Within ML-r2SCAN, MgBe2WN4(1 1 0) surface (I-42m) is found to have a surface energy per unit area of 1.7 J/m².